amorphous Mo59P41 oxide / ML-r2SCAN with HSE06's shift (remark: a learned potential made the glass; this method failed a lab check) / optical constant n at 633 nm: 1.835